A fitted model's guesses for possibly hypothetical materials (not calculations):

Formula & Theory & Contact potential [eV] \\
\hline
R-3 Mo3Te4(01-12) on Fm-3m Cu(100) & ML-r²SCAN+rVV10 & 0.5 \\
hexagonal AuSn(10$\bar{1}$1)/antiperovskite Ti$_3$AlC(100) & ML-r²SCAN+rVV10 & 0.3 \\